Machine-learning estimates, not calculations

cubic CdSe(110)/tetragonal Cu$_{2}$CdSiTe$_{4}$(110) interface
functional: ML-predicted r²SCAN+rVV10
ideal work of separation: 0.64 J/m^2

cubic YP(100)/PbFCl-type NdOCl(001) interface
functional: ML-predicted r²SCAN+rVV10
remark: this method failed a lab check: work of separation
ideal work of separation: 0.78 J/m^2

β′-TaRu(111)/tetragonal NbPd$_{3}$(112) interface
functional: ML-predicted r²SCAN+rVV10
ideal work of separation: 4.19 J/m^2

Pnma IrSi(101) on R-3m RbNdSe2(10-14)
functional: ML-predicted r²SCAN+rVV10
remark: this method failed a lab check: work of separation
ideal work of separation: 0.97 J/m^2

fluorite-type PrH$_{2}$(111)/orthorhombic AgCuS(100) interface
functional: ML-predicted r²SCAN+rVV10
remark: this method failed a lab check: work of separation
ideal work of separation: 1.52 J/m^2

body-centered tetragonal In(110)/monoclinic Sc$_{2}$Si$_{2}$O$_{7}$(110) interface
functional: ML-predicted r²SCAN+rVV10
remark: this method failed a lab check: work of separation
ideal work of separation: 0.37 J/m^2

cubic LaB$_{6}$(111)/hexagonal Co(10$\bar{1}$1) interface
functional: ML-predicted r²SCAN+rVV10
ideal work of separation: 2.93 J/m^2

cubic V$_{3}$Ge(110)/bcc Nb(110) interface
functional: ML-predicted r²SCAN+rVV10
ideal work of separation: 4.83 J/m^2

fcc Au(111)/orthorhombic Ni$_{2}$Ge(100) interface
functional: ML-predicted r²SCAN+rVV10
ideal work of separation: 2.23 J/m^2

tetragonal SrGa$_{4}$(112)/rock-salt LiH(100) interface
functional: ML-predicted r²SCAN+rVV10
remark: this method failed a lab check: work of separation
ideal work of separation: 0.58 J/m^2

monoclinic Al$_{2}$O$_{3}$(100)/orthorhombic Sr$_{3}$As$_{4}$(110) interface
functional: ML-predicted r²SCAN+rVV10
ideal work of separation: 0.53 J/m^2

monoclinic ZrO$_{2}$(11$\bar{1}$)/monoclinic HgCdO$_{2}$(100) interface
functional: ML-predicted r²SCAN+rVV10
ideal work of separation: 1.37 J/m^2

cubic Ir(100)/fcc Au(100) interface
functional: ML-predicted r²SCAN+rVV10
ideal work of separation: 3.52 J/m^2

cubic MgAu(100)/tetragonal ZnGa$_{2}$Te$_{4}$(100) interface
functional: ML-predicted r²SCAN+rVV10
remark: this method failed a lab check: work of separation
ideal work of separation: 0.97 J/m^2

monoclinic Ga$_{2}$Se$_{3}$(010)/trigonal MgBr$_{2}$(0001) interface
functional: ML-predicted r²SCAN+rVV10
ideal work of separation: 0.15 J/m^2

tetragonal NbPd$_{3}$(112)/cubic YB$_{6}$(111) interface
functional: ML-predicted r²SCAN+rVV10
ideal work of separation: 3.4 J/m^2

hexagonal Co(10$\bar{1}$0)/bcc Li(100) interface
functional: ML-predicted r²SCAN+rVV10
ideal work of separation: 2.29 J/m^2

hexagonal Hf(0001)/L10 MnPt(101) interface
functional: ML-predicted r²SCAN+rVV10
ideal work of separation: 4.27 J/m^2

I4/mmm In(101) on Fd-3m LuRh2(110)
functional: ML-predicted r²SCAN+rVV10
ideal work of separation: 3.05 J/m^2

Si-terminated V$_{3}$Si(111) (A15 structure) covered by In(101)
functional: ML-predicted r²SCAN+rVV10
remark: this method has passed no lab check, and failed one on pairs that react
ideal work of separation: 2.2 J/m^2

Im-3m W(100) on P4/mbm Mo3B2(100)
functional: ML-predicted r²SCAN+rVV10
ideal work of separation: 7.16 J/m^2

pyrite-type PdAs$_{2}$(111)/C15 MgCu$_{2}$(111) interface
functional: ML-predicted r²SCAN+rVV10
ideal work of separation: 2.64 J/m^2

tetragonal NbPd$_{3}$(101)/cubic ScSb(100) interface
functional: ML-predicted r²SCAN+rVV10
ideal work of separation: 2.39 J/m^2

IrO2 (110)/BaNiO3 (10-10)
functional: ML-predicted r²SCAN+rVV10
remark: this method failed a lab check: work of separation
ideal work of separation: 0.71 J/m^2